Surrogate-model predictions

formula, theory, remark, work of separation [J/m²]
Cmcm Nb2B3(111) on Fm-3m K2O(111), ML-estimated r2SCAN+rVV10, this method failed a lab check: work of separation, 1.36
I-42d AgAlSe2(110) on I-42d CuInS2(101), ML-estimated r2SCAN+rVV10, -, 0.59